Estimated by a model fitted to DFT

orthorhombic YF3, diffusion of interstitial Ge, neutral by surrogate r2SCAN meta-GGA -> migration barrier 0.69 eV
zinc-blende GaAs, diffusion of interstitial Al, neutral by ML-estimated HSE06 hybrid DFT -> migration barrier 1.31 eV
2H-MoS2 in #194, Hf-Ti pair (Hf_Mo–Ti_Mo) by estimated HSE06 hybrid DFT -> Eb ((Hf_Mo–Ti_Mo)^{2-} from Hf_Mo^{-} + Ti_Mo^{-}, > 0 is attractive) -0.05 eV
zircon-type HfSiO4, diffusion of interstitial Pd, +3 charge state by ML-predicted r2SCAN meta-GGA -> migration barrier 0.91 eV
rhombohedral LaAlO3, Sc-vacancy pair (Sc_Al–V_O) by estimated HSE06 hybrid DFT -> Eb (neutral defects, > 0 is attractive) 0.21 eV
sinoite (Si2N2O), C-Cu pair (C_i–Cu_i) by ML-predicted HSE06 hybrid DFT -> Eb ((C_i–Cu_i)^{+} from C_i^{0} + Cu_i^{+}, > 0 is attractive) 0.88 eV
wurtzite GaN in #186, Si-vacancy pair (Si_Ga–V_Ga) by ML-predicted HSE06 hybrid DFT (remark: shallow levels aren't counted) -> (2-/-) double acceptor level above the valence band 1.88 eV
3C-GaP, S-Ta pair (S_P–Ta_Ga) by ML-estimated HSE06 hybrid DFT -> Eb (neutral defects, > 0 is attractive) 0.87 eV
monoclinic HfO2 in #14, hafnium divacancy (V_Hf–V_Hf) by ML-estimated HSE06 hybrid DFT -> Eb ((V_Hf–V_Hf)^{3-} from V_Hf^{2-} + V_Hf^{-}, > 0 is attractive) 1.54 eV
tetragonal SrTiO3, vacancy-mediated F diffusion on the O sublattice, +3 charge state by surrogate HSE06 hybrid DFT -> migration barrier 0.62 eV
4H-SiC in P63mc, Cr on Si's site next to interstitial O by estimated HSE06 hybrid DFT (remark: shallow levels aren't counted) -> (2-/-) double acceptor level above the valence band 2.58 eV
wurtzite AlN, C-Be pair (C_N–Be_i) by ML-HSE06 hybrid DFT -> Eb ((C_N–Be_i)^{-} from C_N^{-} + Be_i^{0}, > 0 is attractive) 0.35 eV
wurtzite ZnO, Ga-Ti pair (Ga_Zn–Ti_Zn) by ML-predicted HSE06 hybrid DFT -> Eb ((Ga_Zn–Ti_Zn)^{3+} from Ga_Zn^{+} + Ti_Zn^{2+}, > 0 is attractive) -0.91 eV
InGaZnO4 in P2/m, vacancy of O next to interstitial Ga, an ordered alloy by ML-HSE06 hybrid DFT -> Eb ((V_O–Ga_i)^{+} from V_O^{0} + Ga_i^{+}, > 0 is attractive) 1.33 eV
zinc-blende InP in #216, Al-Sn pair (Al_In–Sn_In) by ML-estimated HSE06 hybrid DFT -> Eb (neutral defects, > 0 is attractive) -0.02 eV
beta-Si3N4, Al-Y pair (Al_Si–Y_Si) by ML-estimated HSE06 hybrid DFT (remark: shallow levels aren't counted) -> (2-/-) double acceptor level above the valence band 1.78 eV